The following values are all machine-learning estimates of the named functional's results, rather than calculations or measurements. Some random noise has been added.

In this work, the relaxed film-substrate work of separation for the CuAu(101)-on-MoO2(-101) (tugarinovite structure) interface carrying Cr at 0.50 monolayer coverage (remark: this method has passed no lab check, and failed one on pairs that react) at the estimated r2SCAN+rVV10 level is 2.06 J/m².
Checked the estimated r2SCAN relaxed adhesion energy (work per area to split the interface, minimized over which surface keeps the impurity) for Pd(001) in contact with ZrO2(110) (polar orthorhombic hafnia structure) across an interface containing 4.5e14 C atoms per square centimetre (remark: not checked against measurements) and got 1.25 J/m2.
What does estimated r2SCAN give for the relaxed interfacial work of separation of Mg(0001) on YSi(010) (CrB structure) with S at 8.1 atoms per nm² trapped beneath the film (remark: not checked against measurements)? 1.01 J/m².
If you need the interfacial work of separation (both surfaces relaxed, impurity retained by the one that binds it more strongly) for TiO2-ended SrTiO3(001) (cubic perovskite structure) coated with NiAl(110), with 1/2 ML of O at the boundary (remark: this method failed a lab check: a work of adhesion's change between two substrates), estimated r2SCAN+rVV10 gives 1.88 J/m².
The estimated r2SCAN relaxed film-substrate work of separation for a film of W(110) on β-YF3-type YF3(001) with 5.7e14 P atoms per square centimetre at the interface (remark: not checked against measurements) is 0.1 J/m².
Using estimated r2SCAN+rVV10, we find that the relaxed work of adhesion for a film of Au(001) on rutile-type IrO2(100) with 9.4 atoms of Ti per square nanometre at the interface (remark: this method has passed no lab check, and failed one on pairs that react) is 1.6 J/m².
With estimated r2SCAN, the relaxed work of adhesion for an overlayer of Ta(110) on molybdenum disilicide-type WSi2(101) with B at 9.9 atoms per nm² at the buried interface (remark: not checked against measurements) is about 4.4 J/m2.
Based on estimated r2SCAN+rVV10, the interfacial work of separation (both surfaces relaxed, impurity retained by the one that binds it more strongly) for Cr(110) on SrF2(111) (fluorite structure) with 1.2e15 atoms/cm² of S between them (remark: this method failed a lab check: a work of adhesion's change between two substrates) is estimated at 0.32 J/m2.
For the interfacial work of separation (both surfaces relaxed, impurity retained by the one that binds it more strongly) of an interface holding 1.0e15 Mg atoms per square centimetre between Sb(0001) and matlockite-type LaOBr(001) (remark: not checked against measurements), estimated r2SCAN yields 0.0 J/m².
In estimated r2SCAN, the work of separation associated with the Ni(001)/TiO2-ended SrTiO3(001) (cubic perovskite structure) boundary decorated with 6.6 atoms/nm² of F (remark: not checked against measurements) is 1.0 J/m².
In estimated r2SCAN+rVV10, the interfacial work of separation associated with an overlayer of AgMg(110) on aluminium diboride-type ScB2(10-11) with 1/3 ML of Cr at the buried interface (remark: this method has passed no lab check, and failed one on pairs that react) is about 2.2 J/m2.
Going by estimated r2SCAN, the impurity-modified work of separation for the Nb(110)/NbO(110) (niobium monoxide structure) stack with C impurities at 3.0e14 cm⁻² between the layers (remark: not checked against measurements) should be 3.29 J/m².
For the Re(0001)/zircon-type YVO4(100) interface after the addition of C at an areal density of 6.7 nm^-2 (remark: not checked against measurements), estimated r2SCAN gives the impurity-modified work of separation as 0.5 J/m2.
